## 1L-BiOBr contacted by Ru(101̄1)
ML-r2SCAN+rVV10 results
unrelaxed interfacial cleavage energy: 0.65 J/m2

## Ca2BN2 [R-3m]
ML-PBEsol results
shear modulus G: 14.9 GPa